Im-3m Ta(110) on Fm-3m CeO2(111) by ML-r²SCAN+rVV10 with HSE06 band edges (remark: this method failed a lab check) → electron barrier 0.74 eV
Sn0.47Mg0.29In0.13Zn0.11O1.54 glass by ML-r²SCAN+rVV10 (remark: a learned potential made the glass) → Young's modulus 124 GPa
GdAl2Ge (space group P4/mmm) by ML-DFT (r2SCAN) → bulk modulus 79 GPa
stack of two PbO monolayers by ML-r²SCAN+rVV10 (remark: this method failed a lab check) → work of separation 0.352 J/m²
Li2TaSbW4O18 (space group P-4) by ML-hybrid DFT (HSE06) → predicted band gap 4.10 eV
(100)-oriented monoclinic K2Sn4O9 surface (space group C2/m) by ML-DFT (r2SCAN) → surface energy 0.42 J/m²
(112)-oriented tetragonal TaNb2Al3O12 surface (space group P422), from the bulk band edges by ML-hybrid DFT (HSE06) → ionization potential 8.61 eV
orthorhombic RbMnNi9Bi3O20 (space group Cmcm) by ML-r²SCAN+U → bulk modulus 121 GPa
Fd-3m NdMg2(111)/Fm-3m CaF2(110) stack by ML-r²SCAN+rVV10 (remark: this method failed a lab check) → work of separation 0.77 J/m²
triclinic Li3Be5GaSbAs7 (space group P-1) by ML-DFT (r2SCAN) → electronic permittivity 10.5
Nb2V3Rh (space group P63/mmc), (10-11) surface by ML-DFT (r2SCAN) → work function 3.89 eV
stack of two Ag2BrF(H2O) monolayers by ML-r²SCAN+rVV10 (remark: this method failed a lab check) → work of separation 0.571 J/m²
tetragonal CsKU2O7 (space group P4/mmm) by ML-hybrid DFT (HSE06) → predicted band gap 3.53 eV
CaTi3Bi2 (space group C2/m), (001) surface by ML-RPBE → adsorption energy of CO by RPBE -0.73 eV
Ta0.78Zn0.22O2.17 glass by ML-DFT (r2SCAN) (remark: a learned potential made the glass) → static dielectric constant 18.4
Te0.44Zr0.37Se0.19 glass by ML-r²SCAN with HSE06's shift (remark: a learned potential made the glass; this method failed a lab check) → predicted Tauc gap 1.50 eV